Values estimated by a neural network for possibly hypothetical materials (not simulated directly)

ML-r2SCAN run on Au5Pd5Sr2 (Pmmm) finished: Young modulus = 119 GPa
ML-r2SCAN+rVV10 run on C24H32CdMo4O14Se2 (P-1) finished: Young modulus = 17.7 GPa
ML-r2SCAN run on SrNdSi4 (I-4m2) finished: Young modulus = 115 GPa
ML-r2SCAN run on Ac2Zr2O5Se2 (C2/m) finished: Young modulus = 115 GPa